Estimated by a model fitted to DFT

{"compound": "hexagonal GaN", "system": "N vacancy neighboring an interstitial Cu atom", "method": "estimated HSE06", "E_bind (positive means attraction) for Fermi level in the middle of the gap [eV]": 0.65}
{"compound": "2H-Se2W", "space_group": "P63/mmc", "system": "C substitutional on Se neighboring an interstitial F atom", "method": "ML-HSE06", "E_bind (positive means attraction) for neutral pair from neutral constituents [eV]": 0.45}
{"compound": "quartz-type GeO2", "system": "C substitutional on O neighboring a Mg substitutional on Ge", "method": "ML-predicted HSE06", "E_bind (positive means attraction) for neutral pair from neutral constituents [eV]": 3.69}
{"compound": "4H-SiC", "space_group": "P63mc", "system": "As on C's site next to interstitial F", "method": "ML-estimated HSE06", "E_bind (positive means attraction) for As_C⁺ + F_i⁺ → (As_C–F_i)²⁺ [eV]": -0.36}
{"compound": "cubic O3Sc2", "space_group": "Ia-3", "system": "Cl substitutional on O neighboring an Y substitutional on Sc", "method": "ML-HSE06", "E_bind (positive means attraction) for Cl_O⁰ + Y_Sc⁰ → (Cl_O–Y_Sc)⁰ [eV]": 0.26}
{"compound": "diamond-cubic Ge", "space_group": "Fd-3m", "system": "substitutional C dopant neighboring an interstitial Fe atom", "method": "ML-predicted HSE06", "E_bind (positive means attraction) for neutral pair from neutral constituents [eV]": 0.11}
{"compound": "zinc-blende AsGa", "space_group": "F-43m", "system": "Na substitutional on Ga neighboring a Zr substitutional on Ga", "method": "ML-estimated HSE06", "E_bind (positive means attraction) for Na_Ga⁻ + Zr_Ga⁺ → (Na_Ga–Zr_Ga)⁰ [eV]": 0.4}
{"compound": "quartz (O2Si)", "space_group": "P3221", "system": "Hf substitutional on Si neighboring a S substitutional on O", "method": "surrogate HSE06", "E_bind (positive means attraction) for Hf_Si⁰ + S_O²⁺ + 2 h⁺ → (Hf_Si–S_O)⁴⁺ [eV]": 2.55}
{"compound": "HfSiO4", "space_group": "I41/amd", "system": "Ag on Hf's site next to Te on O's site", "method": "estimated HSE06", "E_bind (positive means attraction) for Ag_Hf⁻ + Te_O⁴⁺ → (Ag_Hf–Te_O)³⁺ [eV]": 4.31}
{"compound": "ZrSiO4", "space_group": "I41/amd", "system": "Ca on Zr's site next to Ca on Zr's site", "method": "estimated HSE06", "E_bind (positive means attraction) for neutral pair from neutral constituents [eV]": 0.86}
{"compound": "2H-MoS2", "system": "interstitial Be atom neighboring an interstitial Mn atom", "method": "estimated HSE06", "E_bind (positive means attraction) for Be_i⁰ + Mn_i⁰ → (Be_i–Mn_i)⁰ [eV]": 0.76}
{"compound": "GaInO4Zn", "space_group": "P2/m", "system": "Si substitutional on In neighboring an interstitial N atom, ordered alloy phase", "method": "ML-estimated HSE06", "E_bind (positive means attraction) for Si_In⁺ + N_i⁻ → (Si_In–N_i)⁰ [eV]": 1.18}
{"compound": "CaF2", "space_group": "Fm-3m", "system": "C on Ca's site next to interstitial C", "method": "surrogate HSE06", "E_bind (positive means attraction) for neutral pair from neutral constituents [eV]": 4.24}
{"compound": "monoclinic Ga2O3", "system": "Ba substitutional on Ga neighboring a Fe substitutional on Ga", "method": "ML-predicted HSE06", "E_bind (positive means attraction) for Fermi level at the host's own trapped hole's level [eV]": 0.02}
{"compound": "cubic GaP", "system": "B substitutional on Ga neighboring an interstitial O atom", "method": "ML-estimated HSE06", "E_bind (positive means attraction) for Fermi level at the conduction band minimum [eV]": 0.49}
{"compound": "wurtzite AlN", "space_group": "P63mc", "system": "C substitutional on N neighboring a W substitutional on Al", "method": "ML-predicted HSE06", "E_bind (positive means attraction) for C_N⁻ + W_Al⁰ → (C_N–W_Al)⁻ [eV]": 0.58}
{"compound": "zinc-blende Si0.5Ge0.5", "system": "Se substitutional on Ge neighboring a Ge vacancy, ordered alloy phase", "method": "ML-HSE06", "E_bind (positive means attraction) for Fermi level at the valence band maximum [eV]": 0.68}
{"compound": "cassiterite (O2Sn)", "system": "Ca substitutional on Sn neighboring an interstitial Ni atom", "method": "surrogate HSE06", "E_bind (positive means attraction) for Ca_Sn²⁻ + Ni_i²⁺ → (Ca_Sn–Ni_i)⁰ [eV]": 2.6}
{"compound": "tetragonal OSn", "system": "Al substitutional on Sn neighboring an interstitial F atom", "method": "ML-HSE06", "E_bind (positive means attraction) for Fermi level at the valence band maximum [eV]": 0.35}
{"compound": "diamond cubic Si", "space_group": "Fd-3m", "system": "vacancy of Si next to interstitial N", "method": "ML-predicted HSE06", "E_bind (positive means attraction) for V_Si⁰ + N_i⁰ → (V_Si–N_i)⁰ [eV]": 2.83}
{"compound": "BN", "space_group": "F-43m", "system": "Hf substitutional on B neighboring an interstitial Ni atom", "method": "surrogate HSE06", "E_bind (positive means attraction) for neutral pair from neutral constituents [eV]": 1.75}
{"compound": "rhombohedral LaAlO3", "space_group": "R-3c", "system": "C on Al's site next to interstitial F", "method": "ML-HSE06", "E_bind (positive means attraction) for C_Al⁻ + F_i⁻ → (C_Al–F_i)²⁻ [eV]": 0.75}
{"compound": "cubic diamond (C)", "system": "substitutional P dopant neighboring an interstitial Mn atom", "method": "ML-predicted HSE06", "E_bind (positive means attraction) for P_C⁺ + Mn_i²⁺ → (P_C–Mn_i)³⁺ [eV]": -1.82}
{"compound": "MgO", "space_group": "Fm-3m", "system": "B on Mg's site next to interstitial Fe", "method": "ML-HSE06", "E_bind (positive means attraction) for Fermi level in the middle of the gap [eV]": 0.82}